Surrogate-model predictions

I4/mcm Zr2Si(001) on I4/mmm MoSi2(001) was studied in surrogate r2SCAN+rVV10, where its work of separation W_sep equals 4.25 J/m².
Im-3m Ra(110) on Fd-3m Lu2Sn2O7(110) was studied in surrogate r2SCAN+rVV10 (remark: this method failed a lab check: work of separation), where its work of separation W_sep equals 1.77 J/m².
the I41/amd Sn(110)/Immm Li2PdO2(001) interface was studied in surrogate r2SCAN+rVV10 (remark: this method failed a lab check: work of separation), where its work of separation W_sep equals 0.41 J/m².
Within surrogate r2SCAN+rVV10, the Cmcm DyCl3(010)/P21/c La2Si2O7(001) interface is found to have a work of separation W_sep of 0.45 J/m².
Pna21 ZnGeN2(010) on I41/a CaZnF4(001) was studied in surrogate r2SCAN+rVV10, where its work of separation W_sep equals 1.94 J/m².
the P63/mmc Zr2InN(0001)/P-3m1 PtTe2(0001) interface was studied in surrogate r2SCAN+rVV10, where its work of separation W_sep equals 2.39 J/m².
P4/nmm BaHBr(001) on P63mc MgTe(10-10) was studied in surrogate r2SCAN+rVV10, where its work of separation W_sep equals 0.25 J/m².
Within surrogate r2SCAN+rVV10, Pm-3m TmAu(100) on F-43m BN(100) (remark: this method failed a lab check: work of separation) is found to have a work of separation W_sep of 3.79 J/m².